Estimates, from a fitted model

compound | ML-estimated band gap energy [eV]
Li3MoO4F: 4.83
Ge0.7Mg2Si0.3: 0.71
TiS0.5O1.5: 1.63
SnO1.9Cl0.1: 3.85
Na2CdSn2S6: 2.61
monoclinic LiAs3O8 (C2/c): 4.58
BaVZnO4F: 3.25
Li2Ga2SiSe6: 3.11
OsAsSe: 0.99
cubic Y2BiTaO7 (Fd-3m): 3.10
CdAg2SnSe4: 1.05
Rb0.635Al0.031Ga0.589Ge0.375S2: 3.20
As2Be3: 1.33
K8.64Cs0.36AlMo6O24: 4.13
In2AgSbSe2: 0.65
Al0.7Ga0.3CuTe2: 1.68